# Machine-learning estimates for known or invented materials (not first-principles results)

ML-r2SCAN and r2SCAN+rVV10 gives PrBi5As3ClO13 (space group R3m) a lattice contribution to the permittivity ε_latt of 21.
ML-DFT-r2SCAN predicts that RuLi2ScSr2S8 (space group P4/mmm) has a stiffness matrix element C11 of 96 GPa.